Rough figures, taken from calculations and perturbed at random.

The E_bind (positive = bound) for neutral defects for Al on Ga's site next to interstitial H in wurtzite GaN (P63mc), according to approximate HSE06, is 0.51 eV.
Question: For the C_O-Ca_Hf complex in monoclinic HfO2 (remark: the host may rearrange around Ca_Hf(0)), what is the E_bind (positive = bound) for neutral defects in approximate HSE06? Answer: 5.22 eV.
We consider Be on In's site next to interstitial H in zinc-blende InP (F-43m), for which the approximate HSE06 E_bind (positive = bound) for neutral defects is about 2.24 eV.
For C on N's site next to a vacancy of B in h-BN (P63/mmc) (remark: C_N–v_B(0) can rearrange into a lower defect; C_N–v_B can rearrange into a lower defect; v_B can rearrange into a lower defect), we find the approximate HSE06 E_bind (positive = bound) for neutral defects to be 2.6 eV.
Approximate HSE06 E_bind (positive = bound) for neutral defects for the Mg_Ga-Va_N complex in hexagonal GaN: 3.87 eV.
The predicted E_bind (positive = bound) for neutral defects for the Ca_Al-Zr_Al complex in α-Al2O3, using approximate HSE06, is 4.94 eV.
This section concerns the Pt_Si-Va_Si complex in diamond cubic Si (No. 227), whose E_bind (positive = bound) for neutral defects in approximate HSE06 is about 2.9 eV.
Here the E_bind (positive = bound) for neutral defects for the N_S-Ta_W complex in tungstenite (WS2) (No. 194) is given by approximate HSE06 as 0.16 eV.
Question: For the N_O-P_Ge complex in alpha-quartz GeO2 (No. 152), what is the E_bind (positive = bound) for neutral defects in approximate HSE06? Answer: 3.02 eV.
At the approximate HSE06 level, the E_bind (positive = bound) for neutral defects for the Va_Zr-H_i complex in monoclinic HfZrO4 (No. 7, atomically ordered alloy) (remark: the host may rearrange around v_Zr–H_i(0); v_Zr(0) can rearrange into a lower defect; the host may rearrange around v_Zr(0); v_Zr can rearrange into a lower defect) is 5.48 eV.
Going by approximate HSE06, the E_bind (positive = bound) for neutral defects for the N_O-Va_O complex in tetragonal HfSiO4 (No. 141) should be 0.69 eV.
Result for the Sc_Al-Va_N complex in wurtzite AlN, approximate HSE06 level, E_bind (positive = bound) for neutral defects: 0.93 eV.
